Ge4ZnTe5 in No. 160, (10-14) slab, from the bulk band edges
functional: ML-r²SCAN+rVV10
ionization energy: 4.7 eV

Mg2Er on InAs(110)
functional: ML-r²SCAN
interface energy: -1.3 J/m²

amorphous Ge65S21Si14
functional: ML-r²SCAN
remark: a learned potential made the glass
static dielectric constant: 19

Co with I in solid solution (800 K)
functional: ML-r²SCAN
free energy of segregation to grain boundaries: -1.3 eV